# Output of a DFT surrogate

amorphous hafnium lanthanum oxynitride (La/(Hf+La) = 0.07, N/(N+O) = 0.3)
functional: ML-r2SCAN with HSE06's shift
remark: a learned potential made the glass; this method failed a lab check
predicted Tauc gap: 3.6 eV

amorphous Al₀.₄₂B₀.₃₆Lu₀.₂₂O₁.₅
functional: ML-r2SCAN with HSE06's shift
remark: a learned potential made the glass; this method failed a lab check
predicted Tauc gap: 6.3 eV

amorphous Ti44La32Ge24 oxide
functional: ML-r2SCAN with HSE06's shift
remark: a learned potential made the glass; this method failed a lab check
predicted Tauc gap: 4.5 eV

amorphous Zr₀.₄₉Hf₀.₃₆Mg₀.₁₅O₁.₈₅
functional: ML-r2SCAN with HSE06's shift
remark: a learned potential made the glass; this method failed a lab check
predicted Tauc gap: 5.3 eV

amorphous hafnium silicon zirconium oxynitride (Si/(Hf+Si+Zr) = 0.41, Zr/(Hf+Si+Zr) = 0.15, N/(N+O) = 0.33)
functional: ML-r2SCAN with HSE06's shift
remark: a learned potential made the glass; this method failed a lab check
predicted Tauc gap: 3.9 eV

amorphous Si68Mg20Al12 oxide
functional: ML-r2SCAN with HSE06's shift
remark: a learned potential made the glass; this method failed a lab check
predicted Tauc gap: 6.5 eV

amorphous Ge₀.₁₃As₀.₂₉Sb₀.₁₈Se₀.₄
functional: ML-r2SCAN with HSE06's shift
remark: a learned potential made the glass; this method failed a lab check
predicted Tauc gap: 1.0 eV

amorphous Si₀.₇₇P₀.₂₃O₂.₁₂
functional: ML-r2SCAN with HSE06's shift
remark: a learned potential made the glass; this method failed a lab check
predicted Tauc gap: 7.8 eV

amorphous silicon zirconium hafnium barium oxynitride (Zr/(Si+Zr+Hf+Ba) = 0.24, Hf/(Si+Zr+Hf+Ba) = 0.23, Ba/(Si+Zr+Hf+Ba) = 0.06, N/(N+O) = 0.13)
functional: ML-r2SCAN with HSE06's shift
remark: a learned potential made the glass; this method failed a lab check
predicted Tauc gap: 4.6 eV

amorphous Al₀.₃₆La₀.₃₅Hf₀.₂₉O₁.₆₅
functional: ML-r2SCAN with HSE06's shift
remark: a learned potential made the glass; this method failed a lab check
predicted Tauc gap: 5.7 eV

amorphous Ba58Lu27Zn15 oxide
functional: ML-r2SCAN with HSE06's shift
remark: a learned potential made the glass; this method failed a lab check
predicted Tauc gap: 3.8 eV

amorphous Ta45Hf22Al22Y11 oxide
functional: ML-r2SCAN with HSE06's shift
remark: a learned potential made the glass; this method failed a lab check
predicted Tauc gap: 4.9 eV

amorphous Ta–Mg–Al–Ti–O (16.5 at.% Ta, 8.9 at.% Mg, 4.5 at.% Al, 4.5 at.% Ti and 65.7 at.% O)
functional: ML-r2SCAN with HSE06's shift
remark: a learned potential made the glass; this method failed a lab check
predicted Tauc gap: 4.5 eV

amorphous As₀.₁Te₀.₃₈Se₀.₅₂
functional: ML-r2SCAN with HSE06's shift
remark: a learned potential made the glass; this method failed a lab check
predicted Tauc gap: 0.8 eV

amorphous Al–Ta–Hf–Sr–O (16.2 at.% Al, 9.7 at.% Ta, 5.1 at.% Hf, 5.1 at.% Sr and 63.9 at.% O)
functional: ML-r2SCAN with HSE06's shift
remark: a learned potential made the glass; this method failed a lab check
predicted Tauc gap: 5.1 eV

amorphous Zn8S82Se10
functional: ML-r2SCAN with HSE06's shift
remark: a learned potential made the glass; this method failed a lab check
predicted Tauc gap: 2.1 eV

amorphous B64Ge13Al13Si10 oxide
functional: ML-r2SCAN with HSE06's shift
remark: a learned potential made the glass; this method failed a lab check
predicted Tauc gap: 6.3 eV

amorphous Zn44Ge25W24Hf7 oxide
functional: ML-r2SCAN with HSE06's shift
remark: a learned potential made the glass; this method failed a lab check
predicted Tauc gap: 4.2 eV

amorphous silicon bismuth oxynitride (Bi/(Si+Bi) = 0.11, N/(N+O) = 0.64)
functional: ML-r2SCAN with HSE06's shift
remark: a learned potential made the glass; this method failed a lab check
predicted Tauc gap: 3.9 eV

amorphous Sn₀.₂₆Te₀.₁₃Se₀.₃₇S₀.₂₄
functional: ML-r2SCAN with HSE06's shift
remark: a learned potential made the glass; this method failed a lab check
predicted Tauc gap: 1.0 eV

amorphous Si₀.₅₄B₀.₄Ba₀.₀₆O₁.₇₄
functional: ML-r2SCAN with HSE06's shift
remark: a learned potential made the glass; this method failed a lab check
predicted Tauc gap: 7.4 eV

amorphous Al₀.₇₁La₀.₂₉O₁.₅
functional: ML-r2SCAN with HSE06's shift
remark: a learned potential made the glass; this method failed a lab check
predicted Tauc gap: 6.0 eV

amorphous Si82Ti18 oxynitride with 61% N
functional: ML-r2SCAN with HSE06's shift
remark: a learned potential made the glass; this method failed a lab check
predicted Tauc gap: 3.4 eV

amorphous Sc₀.₄₃Ge₀.₄₁Hf₀.₁₆O₁.₇₈
functional: ML-r2SCAN with HSE06's shift
remark: a learned potential made the glass; this method failed a lab check
predicted Tauc gap: 5.2 eV

amorphous Se₀.₃₈S₀.₆₂
functional: ML-r2SCAN with HSE06's shift
remark: a learned potential made the glass; this method failed a lab check
predicted Tauc gap: 2.0 eV

amorphous In₀.₂₈Ge₀.₁₅Te₀.₁₆Se₀.₄₁
functional: ML-r2SCAN with HSE06's shift
remark: a learned potential made the glass; this method failed a lab check
predicted Tauc gap: 0.9 eV

amorphous aluminum silicon oxynitride (Si/(Al+Si) = 0.43, N/(N+O) = 0.29)
functional: ML-r2SCAN with HSE06's shift
remark: a learned potential made the glass; this method failed a lab check
predicted Tauc gap: 5.3 eV

amorphous Al₀.₅Si₀.₃₅Hf₀.₁₅O₁.₇₅
functional: ML-r2SCAN with HSE06's shift
remark: a learned potential made the glass; this method failed a lab check
predicted Tauc gap: 6.1 eV

amorphous In₀.₄₁P₀.₃₄Te₀.₂₅
functional: ML-r2SCAN with HSE06's shift
remark: a learned potential made the glass; this method failed a lab check
predicted Tauc gap: 0.7 eV

amorphous Ge₀.₃₅Hf₀.₃₅Y₀.₃O₁.₈₅
functional: ML-r2SCAN with HSE06's shift
remark: a learned potential made the glass; this method failed a lab check
predicted Tauc gap: 5.2 eV

amorphous Ta₀.₄₉Nb₀.₂₈Zr₀.₂₃O₂.₃₈
functional: ML-r2SCAN with HSE06's shift
remark: a learned potential made the glass; this method failed a lab check
predicted Tauc gap: 4.4 eV

amorphous aluminum silicon oxynitride (Si/(Al+Si) = 0.45, N/(N+O) = 0.16)
functional: ML-r2SCAN with HSE06's shift
remark: a learned potential made the glass; this method failed a lab check
predicted Tauc gap: 5.7 eV